We used a machine-learned model to estimate what the named method would give for every value below; these are not calculations or measurements. Some random noise has been added.

Based on estimated r2SCAN, the interfacial segregation energy for Na at an interstitial site placed at the NiSi2-on-Ge(111) interface (remark: an idealized interface) is estimated at about -0.8 eV.
The bulk-to-interface transfer energy (dopant energy at the best interface site minus that in the semiconductor) obtained with estimated r2SCAN for the Co interstitial at the Si(001) face beneath a layer of Ba (bcc) (remark: an idealized interface) is -1.93 eV.
The estimated r2SCAN functional places the solute segregation energy (energy with the dopant at its preferred interface site less that with it in the semiconductor) for one Cl atom in an interstitial position at the plane of contact between amorphous Al0.9Mg0.1O1.45 and SiGe(001) (remark: an idealized interface; a learned potential made the glass) at about -3.4 eV.
This section concerns the Cr/Ge(001) heterointerface hosting Bi at a site normally held by Ge (remark: an idealized interface), whose best-site segregation energy (interface minus semiconductor interior) in estimated r2SCAN is -1.05 eV.
The estimated r2SCAN dopant segregation energy (best interface site relative to the semiconductor interior, negative if the interface is preferred) for a single Co interstitial at the PdIn (CsCl type)/Ge(001) interface (remark: an idealized interface) is about -1.61 eV.
For the dopant segregation energy (positive if the dopant prefers the semiconductor interior to every interface site) of one N atom in an interstitial position at the Si(001) face beneath a layer of ScRu (relaxed from COD 1523180) (remark: an idealized interface), estimated r2SCAN yields -2.6 eV.
Based on estimated r2SCAN, the interface segregation energy (lowest-energy interface site minus semiconductor bulk site) for interstitial Pd at the interface of SiGe(001) with an overlayer of CoSi (remark: an idealized interface) is estimated at -1.5 eV.
Turning to interstitial Cr placed at the amorphous CaO-on-Si(001) interface (remark: an idealized interface; a learned potential made the glass), the estimated r2SCAN interfacial segregation energy (energy at the preferred interface site, taking the semiconductor interior as zero) amounts to 0.33 eV.
Estimated dopant segregation energy for interstitial Sc at the plane of contact between YPt3 and Ge(110) (remark: an idealized interface) (estimated r2SCAN): about -2.24 eV.
Entry for TiCu (relaxed from COD 1524654) on Si(001) with P on the Si sublattice at the interface (remark: an idealized interface): estimated r2SCAN solute segregation energy (energy with the dopant at its preferred interface site less that with it in the semiconductor) = -1.58 eV.
What does estimated r2SCAN give for the interfacial segregation energy (energy at the preferred interface site, taking the semiconductor interior as zero) of the Al-on-Si substitution at the interface between Rh and Si(111) (remark: an idealized interface)? about -0.84 eV.
Estimated r2SCAN | Zr at an interstitial site at the interface of Si(001) with an overlayer of Ta2Co (remark: an idealized interface) | segregation energy per dopant atom | -2.98 eV
Modelling B on the Si sublattice in the interfacial region of NiSi2 (fluorite type)/SiGe(110) (remark: an idealized interface) with estimated r2SCAN, one finds that the energy of segregation (dopant at the optimal interface site minus dopant in the semiconductor) is -0.6 eV.
Turning to Be on a host lattice site at the interface between PdGe (MnP type) and Si(111) (remark: an idealized interface), the estimated r2SCAN segregation energy (best interface site versus semiconductor bulk, negative values favour pile-up) amounts to -1.73 eV.
